Values estimated by a neural network for possibly hypothetical materials (not first-principles results).

Calculations on Co$_{70}$Fe$_{15}$Zr$_7$Si$_8$ amorphous alloy (at.%) with ML-r2SCAN meta-GGA (remark: a learned potential made the glass) yield a density of 8.14 g/cm³. Calculations on wurtzite-stannite Cu$_2$MgSiSe$_4$ (010) contacted by cubic Ir (100) with ML-r2SCAN+rVV10 with HSE06 band edges (remark: this method failed a lab check) yield an electron barrier of 1.22 eV. With ML-HSE06 hybrid DFT, we obtain for K2Na2Ce2IO14 (P21/c) an electronic permittivity of 3.18. Calculations on Ca$_2$YO$_3$ (Immm, orthorhombic) with ML-r2SCAN meta-GGA yield a bulk modulus of 132 GPa.